Learned estimates of DFT results for materials that may not exist (not first-principles results):

With ML-DFT (r2SCAN), we obtain for Zr$_4$GeC$_2$Se (space group P$\bar{6}$m2, no. 187) a universal elastic anisotropy (A$_U$) of 0.085.
With ML-r2SCAN+rVV10, we obtain for BaLaNaS$_3$ (barium lanthanum sodium sulfide) (space group Pnma, no. 62) a predicted E$_g$^dir (with SOC) of 2.55 eV.
With ML-r2SCAN + spin-orbit coupling, we obtain for KLiFeF5 (space group C2/c) a valence-band linear Rashba/Dresselhaus spin-splitting coefficient of 0.0000 eV Å.
Calculations on LaPtBi (space group Pnma) with ML-r2SCAN+rVV10 yield a shear-wave speed c$_s$ of 1.69 km/s.
With ML-r2SCAN+U+rVV10, we obtain for Ni(SbF6)2 (space group P-1) a v$_m$ of 2.38 km/s.
Calculations on Mg3Al4Ir2Ru2 (space group C2/m) with ML-DFT (r2SCAN) yield a predicted band-gap energy (incl. SOC) of 0.00 eV.
With ML-DFT (r2SCAN), we obtain for TiRhAuAg (space group P4mm) a lowest Drude plasma frequency of 3.89 eV.
Calculations on TbBi$_2$O$_4$Br (space group P4/mmm, no. 123) (at 300 K) with ML-DFT (r2SCAN) yield a thermal-conductivity-weighted median phonon lifetime of 16.0 ps.
Calculations on LaYTl$_2$Se$_4$S$_{12}$ (space group P$\bar{3}$1c, no. 163) with ML-DFT (r2SCAN) yield a Young's modulus of elasticity of 25.1 GPa.
With ML-DFT (r2SCAN), we obtain for the Zr-Ga-Co-Ru compound Zr$_7$GaCo$_4$Ru$_9$ (space group P$\bar{3}$m1, no. 164) a ρλ along the worst axis of 30.9 ×10⁻¹⁶ Ω m².
With ML-r2SCAN+rVV10 and r2SCAN, we obtain for Sr$_{14}$LaInSn$_7$Se$_{31}$ (space group P4/nmm, no. 129) a h⁺ polaron binding energy of 53 meV.
Calculations on Yb$_2$MgSc$_3$Si$_2$Ge$_2$Ir$_4$ (space group P4mm, no. 99) with ML-DFT (r2SCAN) yield a Debye temp. of 328 K.